Predictions of a model fitted to DFT for real and hypothetical materials (not first-principles results)

Crystal & Symmetry & Functional & Unscreened plasma frequency [eV] \\
\hline
Pt8Cu2Sb & I4_1/amd & ML-DFT-r2SCAN & 3.48 \\
In2Mg3Zn3 & Pm & ML-DFT-r2SCAN & 7.26 \\
Mg2ZnAgPd6Au6 & P4/mmm & ML-DFT-r2SCAN & 5.73 \\
Rb3Mn12Si9Sn4 & C2/m & ML-DFT-r2SCAN & 1.75 \\
Th2Os17 & R-3m & ML-DFT-r2SCAN & 2.90 \\
Sr8Mg35Cd2Si28Rh & P4/mmm & ML-DFT-r2SCAN & 1.92 \\
Ca6ScBi2 & P6/mmm & ML-DFT-r2SCAN & 1.85 \\
Zr5Fe3 & P4/mmm & ML-DFT-r2SCAN & 3.48 \\